Surrogate-model predictions

Compound; Functional; Remark; Work of separation [J/m²]
Pnma Ru4Si3(001) on Im-3m W(110); estimated r2SCAN+rVV10; -; 4.97
antifluorite Ir2P (110) on top of hexagonal Hf (10-11); estimated r2SCAN+rVV10; -; 4.92
orthorhombic BaZnOS (011) on top of orthorhombic Ag2BaSnSe4 (001); estimated r2SCAN+rVV10; -; 0.63
hexagonal SrPd5 (0001) on top of cubic SiC2N4 (111); estimated r2SCAN+rVV10; this method failed a lab check: work of separation; 1.42
orthorhombic PtSi (011) on top of α-Ga (001); estimated r2SCAN+rVV10; -; 1.64
Fddd TiSi2(001) on Pa-3 PdSb2(111); estimated r2SCAN+rVV10; -; 2.8
Cmcm NiB(110) on Pm-3m BaMoO3(100); estimated r2SCAN+rVV10; -; 2.43
orthorhombic CoGe2 (201) on top of hexagonal YSi2 (10-11); estimated r2SCAN+rVV10; -; 2.03
orthorhombic PdGe (011) on top of rhombohedral RbSmS2 (0001); estimated r2SCAN+rVV10; this method failed a lab check: work of separation; 0.31
tetragonal TaMoN (001) on top of α-W (111); estimated r2SCAN+rVV10; -; 2.72
I4/mmm TiAl3(112) on Pna21 CdP2(100); estimated r2SCAN+rVV10; this method failed a lab check: work of separation; 1.56
rutile-type IrO2 (110) on top of rhombohedral Bi2Te3 (0001); estimated r2SCAN+rVV10; this method failed a lab check: work of separation; 0.83